ML-r²SCAN gives an Yb/diamond(110) stack an interface energy of 3.35 J/m².
ML-r²SCAN gives a dilute Ga solute in cobalt metal (space group P6_3/mmc) a heat of solution from its element of -0.43 eV.
ML-r2SCAN+rVV10 gives C10H14IMnN5O5 (space group P2_1) a shear modulus of 6.7 GPa.
ML-PBEsol gives a FeNi5Al6(1 1 0) slab (space group Cmmm) a work function of 4.58 eV.
ML-r²SCAN predicts that glassy 46Bi2O3·54MgO (remark: a learned potential made the glass) has a static dielectric constant of 20.0.
ML-r²SCAN predicts that the neutral In vacancy in InTi3N3 (space group Pmmm) (In-rich chemical potentials) has a defect formation energy of 0.25 eV.
ML-r2SCAN with hybrid band edges predicts that the a-Hf0.6Ge0.4O2/Si interface (remark: a learned potential made the glass; this method failed a lab check) has an electron barrier of 1.22 eV.
ML-r²SCAN predicts that Cs2ReO3Cl3 (space group Pnma) (remark: without LO-TO splitting) has a top optical phonon of 1055 cm-1.
ML-r2SCAN+rVV10 predicts that the (101) surface of SeOF2 (space group P21) has a surface energy of 0.23 J/m2.
ML-r2SCAN+rVV10 with HSE06 band edges predicts that ML HfS2 supported on Pb(100) (remark: this method failed a lab check) has an electron barrier of 0.26 eV.
ML-r²SCAN gives a dilute P solute in Sn (space group I41/amd) a heat of solution from its element of 0.60 eV.
ML-r²SCAN gives Sr3Gd2Au4O12 (space group R-3) a hole mass of 3.22 m_e.
ML-r2SCAN+rVV10 gives YBi6SbS12 (space group Pbam) a mean electron mass of 0.38 m_e.
ML-HSE06 gives Sr2Sc2O5 (space group Ima2) an electronic permittivity of 3.54.
ML-r²SCAN gives a ScRu/AlGaN2(10-10) stack an interface energy of 0.20 J/m².
an ML model of a dielectric-dependent hybrid with spin–orbit coupling gives the β-AlGaO3/β-In0.5Ga1.5O3 heterojunction, pseudomorphic on β-AlGaO3(001) (remark: this method failed a lab check) a hole barrier from the first layer into the second of -0.35 eV.